Estimated by a model fitted to DFT

compound, symmetry, case, method, result
rutile GeO2, -, first-neighbour pair formed by Ga on the Ge sublattice and one O atom in place of a host Ge atom, surrogate HSE06, fixed-charge binding energy for Ga_Ge(-1) + O_Ge(+1) → Ga_Ge–O_Ge(0) 0.72 eV
wurtzite GaN, P63mc, nearest-neighbour pair of an extra Li atom between lattice sites and one N atom in an interstitial position, ML-HSE06, binding energy (positive if they attract) (Li_i(+1) + N_i(+1) → Li_i–N_i(+2)) -0.36 eV
ZB InP, -, P vacancy paired with substitutional N on the P site at nearest-neighbour distance, ML-HSE06, binding energy (positive if they attract) (Fermi level at the valence band's top) 0.13 eV
β-Ga2O3, -, nearest-neighbor pair of O in place of one Ga atom and Mo at a Ga site, estimated HSE06, binding energy of the pair in charge state -2 1.19 eV